{"compound": "Rb₆Al₃Zn₂Ga₃F₃₀", "space_group": "C2/c", "method": "ML-r2SCAN+rVV10", "modulus of elasticity in shear [GPa]": 23.2}
{"compound": "Sr3Y4O9", "space_group": "R32", "method": "ML-r2SCAN+U+rVV10", "modulus of elasticity in shear [GPa]": 52}
{"compound": "ZrTe₂O₈", "space_group": "P2/c", "method": "ML-r2SCAN", "modulus of elasticity in shear [GPa]": 73}
{"compound": "CaYAsSe", "space_group": "Imm2", "method": "ML-r2SCAN+rVV10", "modulus of elasticity in shear [GPa]": 45.5}